compound, method, interface energy [J/m²]
film of TiGa₃ on Ga₂AsSb(001), ML-r²SCAN, 1.01